Predictions of a model fitted to DFT for real and hypothetical materials (not first-principles results):

Formula & Space group & Case & Functional & Remark & Result \\
\hline
rhombohedral Sc$_{6}$BiAs$_{5}$ & R-3, no. 148 & - & ML-r2SCAN+rVV10 & - & universal elastic anisotropy (A$_{U}$) 0.47 \\
tetragonal MgW$_{6}$Se$_{8}$ & I-4m2, no. 119 & - & ML-DFT-r2SCAN & - & ħω of the lowest plasmon 21.7 eV \\
AuCoGa2 & I4/mmm & - & ML-DFT-r2SCAN & - & bulk/shear modulus ratio 3.90 \\
Y3IrAg & Cmcm & - & ML-DFT-r2SCAN & - & smallest eigenvalue of the unscreened plasma frequency tensor 2.53 eV \\
Fr3NaO & Cmcm & - & ML-DFT-r2SCAN & - & minimum plasma energy ħω_p 1.13 eV \\
R-3m KDyS2(10-14) on P42/nmc HfO2(100) & - & - & ML-r2SCAN+rVV10 with HSE06 band edges & 4f levels left out & conduction band offset ΔE$_{c}$ (positive if lower in HfO$_{2}$) -1.27 eV \\
Ho3AlN & Pm-3m & - & ML-r2SCAN+rVV10 & - & reflectance at 633 nm 56.6 % \\
orthorhombic Ca$_{2}$Mg$_{12}$Pt$_{7}$ & Fmmm, no. 69 & - & ML-DFT-r2SCAN & - & Young's modulus 78 GPa \\
rhombohedral Tl$_{18}$Bi$_{12}$Te$_{6}$S$_{5}$ & R3m, no. 160 & - & ML-r2SCAN+rVV10 & - & magnetic moment per atom 0.000 Bohr magnetons per atom \\
triclinic MnGa$_{2}$TeSe$_{3}$ & P1, no. 1 & - & ML-r2SCAN and HSE06 & - & maximum e$_{31}$,f 0.126 C m⁻² \\
hexagonal Zr$_{4}$ZnAlN$_{2}$ & P-6m2, no. 187 & - & ML-DFT-r2SCAN & - & λ at the reflectance dip 614 nm \\
Ba4Al5Zn6Au4 & Pmm2 & - & ML-DFT-r2SCAN & - & 700–1350 nm absorption cross section per volume of a sphere in water in the small-particle limit 5.36 μm²/μm³ \\
monoclinic Mg$_{2}$AlRe$_{2}$Sb$_{2}$NO$_{12}$ & P2$_{1}$/c, no. 14 & Al on the Mg site & ML-DFT-HSE06 & further charges may be stable & (+/0) charge transition level below the CBM 0.77 eV \\
cubic Tb$_{3}$As$_{5}$O$_{12}$ & I-43m, no. 217 & - & ML-DFT-r2SCAN & - & n-type DOS effective mass 5.4 m₀ \\
Pd4CuAs3 & R-3m & - & ML-r2SCAN+rVV10 & - & volume 15.7 Å³/atom \\
hexagonal CaNi$_{3}$Bi$_{2}$ & P6/mmm, no. 191 & - & ML-DFT-r2SCAN & - & ħω of the lowest plasmon 13.7 eV \\
orthorhombic WIr$_{2}$Pt$_{3}$ & Cmmm, no. 65 & - & ML-DFT-r2SCAN & - & maximum plasma frequency 5.15 eV \\
trigonal TlInPaF$_{6}$ & P-31c, no. 163 & - & ML-r2SCAN+rVV10 shifted to the HSE06 gap & - & direct-transition absorption coefficient α(589 nm) 0.0 per μm \\
Os(0001) on C-ended Ti3AlC(001) (antiperovskite structure) & - & - & ML-r2SCAN+rVV10 & this method failed a lab check & contact angle 75 degrees \\
Al5Zn3Ga3Si2Se3S11 & P1 & - & ML-DFT-r2SCAN & - & dE_g/dP -12 meV/GPa \\
trigonal RbMgV$_{3}$F$_{9}$ & P3$_{1}$, no. 144 & - & ML-r2SCAN+U & - & bandwidth of the spin-wave dispersion 16.1 meV \\
orthorhombic YCoGa$_{3}$Ge & Cmcm, no. 63 & - & ML-DFT-r2SCAN & - & cohesive energy per atom 3.96 eV per atom \\
monoclinic Sc$_{3}$IrSi$_{3}$ & C2/m, no. 12 & - & ML-DFT-r2SCAN & - & spin polarization of the current 14 % \\
cubic Li$_{10}$Al$_{14}$O$_{25}$Cl$_{2}$ & F23, no. 196 & - & ML-DFT-r2SCAN & - & total IR intensity 31034 km/mol \\